Output of a DFT surrogate for real and hypothetical materials (not simulated directly):

crystal, method, remark, electron barrier height [eV]
nickel monoaluminide (110)/single-layer bismuth oxyiodide, ML-r2SCAN+rVV10 with HSE06 band edges, this method failed a lab check, -0.17